Estimated by a model fitted to DFT

{"formula": "P-62m SrAs(10-10) on Fm-3m Li2Se(110)", "xc": "ML-estimated r2SCAN+rVV10", "work of separation [J/m²]": 0.82}